Machine-learning estimates, not calculations

## Cmcm NiB(010) on Imm2 Cu2SnTe3(010)
estimated r2SCAN+rVV10 results
interface separation energy: 1.2 J m-2

## ThTe(110) (Pm3̄m)/BN(0001) (P6₃/mmc)
estimated r2SCAN+rVV10 results
remark: this method failed a lab check: work of separation
interface separation energy: 0.4 J m-2

## CaGeN₂(001) (I4̄2d)/Ca₃Ti₂O₇(100) (Cmc2₁)
estimated r2SCAN+rVV10 results
interface separation energy: 2 J m-2

## Pr(0001) (P6₃/mmc)/Pd₇Se₂(001) (P2₁/c)
estimated r2SCAN+rVV10 results
interface separation energy: 3.4 J m-2

## Pnma Mg2SiO4(010) on P2/c ScNbO4(010)
estimated r2SCAN+rVV10 results
interface separation energy: 1.7 J m-2

## LiPd(0001) (P6̄m2)/Cu₆Sn₅(100) (C2/c)
estimated r2SCAN+rVV10 results
interface separation energy: 2.3 J m-2

## Al(111) (Fm3̄m)/IrF₃(101̄4) (R3̄c)
estimated r2SCAN+rVV10 results
remark: this method failed a lab check: work of separation
interface separation energy: 3.7 J m-2

## MnPt(110) (P4/mmm)/ThRh₃(100) (Pm3̄m)
estimated r2SCAN+rVV10 results
interface separation energy: 4.6 J m-2

## Pbcn Mo2C(010) on Fm-3m Pd(110)
estimated r2SCAN+rVV10 results
interface separation energy: 4.3 J m-2

## Au(111) on OsB2(110) (ruthenium diboride structure)
estimated r2SCAN+rVV10 results
remark: this method has passed no lab check, and failed one on pairs that react
work of interfacial separation per unit area: 2.4 J m-2

## V₂GaC(101̄0) (P6₃/mmc)/SnO₂(100) (P4₂/mnm)
estimated r2SCAN+rVV10 results
remark: this method failed a lab check: work of separation
interface separation energy: 1.6 J m-2

## P63/mmc VP(10-10) on I-42d CuGaTe2(103)
estimated r2SCAN+rVV10 results
remark: this method failed a lab check: work of separation
interface separation energy: 1 J m-2

## CaI₂(0001) (P3̄m1)/Li₃As(0001) (P6₃/mmc)
estimated r2SCAN+rVV10 results
interface separation energy: 0.2 J m-2

## Ca₄Sb₂O(001) (I4/mmm)/Ag₃PS₄(100) (Pmn2₁)
estimated r2SCAN+rVV10 results
interface separation energy: 0.8 J m-2

## Cu₂CdGeTe₄(110) (I4̄2m)/Li₂CeP₂(0001) (P3̄m1)
estimated r2SCAN+rVV10 results
interface separation energy: 0.6 J m-2

## interface between Zn(0001) and Sc₂Si₂O₇(110)
estimated r2SCAN+rVV10 results
remark: this method failed a lab check: a work of adhesion's change between two substrates
work of interfacial separation per unit area: 0.4 J m-2